compound & symmetry & method & reflectance (650 nm) [%] \\
\hline
Pd$_{2}$GaCa$_{2}$ & P$\bar{3}$m1 & ML-r2SCAN & 66.7 \\
BaAuSn4 & Cmcm & ML-r2SCAN & 67.7 \\
Hf$_{2}$PdAu$_{6}$ & C2/m & ML-r2SCAN & 50.0 \\
WCr$_{9}$ & P4/mmm & ML-r2SCAN & 56.3 \\
ZnInFe$_{3}$Cu$_{4}$Rh$_{4}$ & P6$_{3}$/m & ML-r2SCAN & 61.0 \\
CaZnAl$_{2}$ & R$\bar{3}$m & ML-r2SCAN & 62.9 \\
Sn$_{12}$B$_{2}$Sb$_{3}$P$_{4}$ & Amm2 & ML-r2SCAN+rVV10 & 64.1 \\
tetragonal DyIr2Ge2 & I4/mmm & ML-r2SCAN & 49.4 \\
BaPrZn2O5 & P4/mmm & ML-r2SCAN+U & 5.1 \\
YLa$_{2}$Ga$_{2}$ & Cmmm & ML-r2SCAN & 54.7 \\
Pa3AlCo3B37 & I-43m & ML-r2SCAN & 40.7 \\
Tb$_{4}$Mn$_{3}$Zn$_{8}$Ga$_{2}$Cu$_{3}$ & P4/mmm & ML-r2SCAN & 59.0 \\